Approximate values from a learned model (not calculations):

monoclinic Zn<sub>3</sub>Ni<sub>4</sub>P<sub>4</sub> (C2/m, No. 12) by ML-DFT-r2SCAN => heat of formation -0.3 eV/atom
tetragonal In<sub>4</sub>Ga<sub>4</sub>Sb<sub>7</sub>N (I4/mmm, No. 139) by ML-DFT-r2SCAN => mean linear CTE at room temperature 10 ppm/°C
RbCsSiSe3 (C2/m) by ML-r2SCAN+rVV10 => hole eff. mass 2.7 m₀
rhombohedral In<sub>3</sub>O<sub>3</sub>(PO<sub>4</sub>) (R3m, No. 160), substitutional Sn impurity at the In site by ML-r2SCAN with HSE06 band edges (remark: further charges may be stable) => E(1+/0) - E<sub>VBM</sub> 3.7 eV
orthorhombic LaCo<sub>2</sub>Mg<sub>5</sub> (Immm, No. 71) by ML-DFT-r2SCAN => B<sub>0</sub> 48 GPa
B-Si-Ca-O glass (cation ratio B:Si:Ca = 60:29:11) by ML-r2SCAN with HSE06's shift (remark: a learned potential made the glass; this method failed a lab check) => estimated Tauc gap energy E<sub>T</sub> 7.4 eV
tetragonal NpOCl<sub>4</sub> (I4/m, No. 87) by ML-r2SCAN+rVV10 => heat of formation -2.0 eV/atom
tetragonal Na<sub>2</sub>Ca<sub>2</sub>In<sub>2</sub>Sn<sub>2</sub>Bi<sub>3</sub>(111) surface (I4/mmm, No. 139) by ML-r2SCAN+rVV10 => γ<sub>surf</sub> 0.5 J/m2
P6<sub>3</sub>/mmc Ti<sub>2</sub>GaC(10-10) contact on I4<sub>1</sub>/amd ZrSiO<sub>4</sub>(100) by ML-r2SCAN+rVV10 with HSE06 band edges (remark: this method failed a lab check) => n-type Schottky barrier 1.4 eV
rhombohedral Sn<sub>8</sub>Nb<sub>3</sub>SbO<sub>26</sub> (R3, No. 146) by ML-r2SCAN+U => B<sub>0</sub> 177 GPa
rhombohedral NdScAl<sub>4</sub>O<sub>4</sub> (R-3m, No. 166) by ML-DFT-r2SCAN => heat of formation -2.3 eV/atom
La-Zn-O glass (cation ratio La:Zn = 56:44) by ML-r2SCAN+rVV10 (remark: a learned potential made the glass) => E-modulus 78 GPa